Estimated by a model fitted to DFT

We ran ML-estimated r2SCAN+rVV10 on orthorhombic CaAg(010)/β-Co(110) and found that its interfacial work of separation is 2.2 J/m2.
We ran ML-estimated r2SCAN+rVV10 on cubic TbHg(110)/thortveitite-type In2Si2O7(110) (remark: this method failed a lab check: work of separation) and found that its interfacial work of separation is 2.6 J/m2.
We ran ML-estimated r2SCAN+rVV10 on fluorite-type PtIn2(110)/tetragonal SnO2(110) (remark: this method failed a lab check: work of separation) and found that its interfacial work of separation is 1.4 J/m2.
When A15 Cr3Si(110)/trigonal IrGe4(0001) is calculated with ML-estimated r2SCAN+rVV10, the interfacial work of separation is 4.4 J/m2.